Machine-learning estimates, not calculations

Task: estimate the ML-estimated r2SCAN result for Ge migration by the interstitial mechanism in ZnTe (F-43m) (zinc-blende, charge 0).
Answer: activation energy for migration 0.51 eV

Q: What does estimated r2SCAN give for Sb_Si bound to a nearest-neighbour Si vacancy [+2] in silicon?
A: The migration barrier is 1.53 eV.

Q: What does estimated HSE06 give for the +1 state of Y atom at an interstitial site in SiC (F-43m) (3C)?
A: The migration barrier is 2.09 eV.

Task: estimate the ML-estimated r2SCAN result for the -2 state of vacancy-mediated S_O (V_O partner) in Sc2O3 (Ia-3) (bixbyite).
Answer: diffusion barrier 3.37 eV